Estimated by a model fitted to DFT

We ran ML-estimated HSE06 on the Be_C-Ga_Si pair in 4H-SiC and found that its neutral binding energy is 1.43 eV.

We ran estimated HSE06 on Lu on Hf's site next to interstitial O in polar orthorhombic HfO2 (Pca21) and found that its binding energy of the pair in charge state -3 is 0.07 eV.